Task: estimate the ML-r2SCAN meta-GGA result for the (011) surface of SmAgUO5 in Pbca (from the bulk band edges) (remark: 4f levels left out).
Answer: ionisation energy 5.77 eV

Task: estimate the ML-r2SCAN meta-GGA result for the (001) surface of HfTiSiO6 in P21212 (from the bulk band edges).
Answer: ionisation energy 8.10 eV